Machine-learning estimates, not calculations

a hexagonal Y5Ge3(0001)/TiSi2(010) [Fddd] junction was studied in ML-predicted r2SCAN+rVV10, where its work of separation equals 2.9 J/m^2.

Within ML-predicted r2SCAN+rVV10, a cubic SrS(100)/rhombohedral Bi2Te2S(0001) junction is found to have a work of separation of 0.34 J/m^2.

Within ML-predicted r2SCAN+rVV10, a W(100) [Pm-3n]/hexagonal YB2(10-11) junction is found to have a work of separation of 4.29 J/m^2.

Within ML-predicted r2SCAN+rVV10, a hexagonal Tc(10-11)/cubic CsPbF3(110) junction (remark: this method failed a lab check: work of separation) is found to have a work of separation of 0.98 J/m^2.

Fm-3m ScS(100) on F-43m ZnS(100) was studied in ML-predicted r2SCAN+rVV10 (remark: this method failed a lab check: work of separation), where its work of separation equals 1.19 J/m^2.

a tetragonal SrWO4(112)/cubic RbCl(100) junction was studied in ML-predicted r2SCAN+rVV10, where its work of separation equals 0.45 J/m^2.

a hexagonal ScTe(10-13)/hexagonal SrIn2P2(0001) junction was studied in ML-predicted r2SCAN+rVV10 (remark: this method failed a lab check: work of separation), where its work of separation equals 1.69 J/m^2.

a tetragonal Mo2B(001)/cubic KI(100) junction was studied in ML-predicted r2SCAN+rVV10 (remark: this method failed a lab check: work of separation), where its work of separation equals 0.53 J/m^2.

Within ML-predicted r2SCAN+rVV10, a tetragonal CrO2(100)/cubic ScPt3(100) junction is found to have a work of separation of 2.61 J/m^2.

Within ML-predicted r2SCAN+rVV10, a cubic Ti3InN(100)/orthorhombic BaCu2Se2(100) junction (remark: this method failed a lab check: work of separation) is found to have a work of separation of 2.4 J/m^2.

a tetragonal BAsO4(100)/orthorhombic Ag2SiO3(010) junction was studied in ML-predicted r2SCAN+rVV10, where its work of separation equals 0.73 J/m^2.

a cubic PaN(100)/W(110) [Im-3m] junction was studied in ML-predicted r2SCAN+rVV10, where its work of separation equals 3.25 J/m^2.

a tetragonal Zr5Te4(100)/orthorhombic CdP2(100) junction was studied in ML-predicted r2SCAN+rVV10 (remark: this method failed a lab check: work of separation), where its work of separation equals 0.44 J/m^2.

Within ML-predicted r2SCAN+rVV10, the Sn-terminated Ti2SnC(0001)–Cu3Au(111) interface (remark: this method has passed no lab check, and failed one on pairs that react) is found to have a work of separation of 2.38 J/m^2.

Pb(111) on LiCl(001) (rock salt structure) was studied in ML-predicted r2SCAN+rVV10 (remark: this method failed a lab check: a work of adhesion's change between two substrates), where its work of separation equals 0.27 J/m^2.

a rhombohedral Bi(01-15)/tetragonal LaCuOS(101) junction was studied in ML-predicted r2SCAN+rVV10 (remark: this method failed a lab check: work of separation), where its work of separation equals 0.49 J/m^2.

a cubic Co2MnSn(110)/tetragonal PbTiO3(100) junction was studied in ML-predicted r2SCAN+rVV10 (remark: this method failed a lab check: work of separation), where its work of separation equals 1.7 J/m^2.

Within ML-predicted r2SCAN+rVV10, a cubic Ti3AlC(110)/SiO2(100) [I-42d] junction (remark: this method failed a lab check: work of separation) is found to have a work of separation of 3.33 J/m^2.

Within ML-predicted r2SCAN+rVV10, a tetragonal MnIr(110)/monoclinic V2Se9(110) junction (remark: this method failed a lab check: work of separation) is found to have a work of separation of 2.37 J/m^2.

a tetragonal CuAu(110)/monoclinic Y2SiO5(10-1) junction was studied in ML-predicted r2SCAN+rVV10 (remark: this method failed a lab check: work of separation), where its work of separation equals 0.86 J/m^2.

a cubic NdPdBi(110)/cubic BaF2(110) junction was studied in ML-predicted r2SCAN+rVV10, where its work of separation equals 0.7 J/m^2.

Within ML-predicted r2SCAN+rVV10, a tetragonal Zr5Te4(110)/cubic V(100) junction is found to have a work of separation of 2.18 J/m^2.

a tetragonal FePt(100)/monoclinic As2S3(010) junction was studied in ML-predicted r2SCAN+rVV10 (remark: this method failed a lab check: work of separation), where its work of separation equals 2.3 J/m^2.

Within ML-predicted r2SCAN+rVV10, a hexagonal Ru(0001)/rhombohedral NaLuS2(0001) junction (remark: this method failed a lab check: work of separation) is found to have a work of separation of 0.64 J/m^2.